MgZrTa4Nb2 (P4/mmm) by ML-r2SCAN → average acoustic velocity 2.24 km/s
ScAgAuZn (P2/m) by ML-r2SCAN → average acoustic velocity 1.83 km/s
ordered Ti1.5Hf0.5Te (Cmmm) by ML-r2SCAN → average acoustic velocity 2.60 km/s
BaInMoF6 (P-3) by ML-r²SCAN+U → average acoustic velocity 1.75 km/s